# Output of a DFT surrogate for materials that may not exist (not simulated directly)

With ML-DFT (r2SCAN), we obtain for AcCo2P2 (I4/mmm) a bulk modulus of 111 GPa.
Calculations on a neutral Br vacancy in rhombohedral indium gallium bromide InGaBr2 (R-3m, no. 166) (μ_Br at the Br-rich limit) with ML-DFT (r2SCAN) yield a defect formation energy of 2.66 eV.